A machine-learned model estimated all of the following values to approximate the stated functional; they are not calculations or measurements. Some random noise has been added.

When the Co(0001)-on-baddeleyite-type ZrO2(-111) interface carrying Si at 9.0 atoms per nm² (remark: not checked against measurements) is treated with surrogate r2SCAN, the separation energy per unit area (after relaxation, impurity kept on the side that minimizes the energy) is about 1.4 J/m².
Note on Mo(110) deposited over 3.3e14 atoms/cm² of F on rock salt-type TiN(110) (remark: this method has passed no lab check, and failed one on pairs that react): work of adhesion (energy per area to part the interface into relaxed surfaces, leaving the impurity where the energy is lower) with surrogate r2SCAN+rVV10 is about 2.03 J/m2.
Entry for A-type sesquioxide-type La2O3(0001) covered first with Ti at 13.1 atoms per nm² and then with Mo(110) (remark: this method failed a lab check: a work of adhesion's change between two substrates): surrogate r2SCAN+rVV10 relaxed film-substrate work of separation = about 2.3 J/m².
If surrogate r2SCAN is used for Au(111) deposited over 13.4 atoms of Mn per square nanometre on TiN(001) (rock salt structure) (remark: not checked against measurements), the resulting relaxed separation energy per unit area is 2.8 J/m2.
Note that the surrogate r2SCAN+rVV10 interfacial work of separation for Mo(110) on SiO2(100) (rutile structure) with 7.5 S atoms per square nanometre between them (remark: this method failed a lab check: a work of adhesion's change between two substrates) is 0.5 J/m².
If you need the relaxed interfacial work of separation for an interface holding 0.31 ML of Cl between Rh(111) and In2O3(0001) (corundum structure) (remark: this method failed a lab check: a work of adhesion's change between two substrates), surrogate r2SCAN+rVV10 gives 0.48 J/m².
Note that the surrogate r2SCAN film-substrate work of separation (including relaxation, with the impurity remaining on the surface where it is more stable) for K(110) on Ta-ended TaN(0001) (tungsten carbide structure) with C impurities at 4.2e14 cm⁻² trapped beneath the film (remark: not checked against measurements) is about 1.37 J/m².
The relaxed work of separation that surrogate r2SCAN+rVV10 assigns to Sc(0001) in contact with MgAl2O4(001) (spinel structure) across an interface containing 3.1 Cl atoms per square nanometre (remark: this method failed a lab check: a work of adhesion's change between two substrates) is 0.4 J/m2.
With surrogate r2SCAN, the separation energy per unit area (after relaxation, impurity kept on the side that minimizes the energy) for the Ir(001)/Ta2O5(110) (B-type pentoxide structure) interface after the addition of O at a dose of 4.1e14 cm^-2 (remark: not checked against measurements) is 0.4 J/m2.
Applied to Si3N4(0001) (β-silicon nitride structure) coated with Rh(001), with S at 0.13 monolayer coverage at the boundary (remark: this method failed its lab check), surrogate r2SCAN+rVV10 gives the impurity-modified work of separation as 1.9 J/m2.
Checked the surrogate r2SCAN+rVV10 separation energy per unit area (after relaxation, impurity kept on the side that minimizes the energy) for Pd(001)/fluorite-type PbF2(111) with F at 1/3 monolayer coverage between film and substrate (remark: this method failed a lab check: a work of adhesion's change between two substrates) and got about 1.1 J/m².
Our surrogate r2SCAN+rVV10 estimate of the relaxed work of separation for the Sb(0001)/Co2Si-type Ni2Si(100) junction incorporating H at 9.3 atoms per nm² (remark: this method has passed no lab check, and failed one on pairs that react) is about 0.6 J/m2.
When pseudobrookite-type Ta3N5(011) covered first with 0.83 ML of C and then with Cu(111) (remark: this method failed its lab check) is treated with surrogate r2SCAN+rVV10, the separation energy per unit area (after relaxation, impurity kept on the side that minimizes the energy) is about 0.8 J/m².
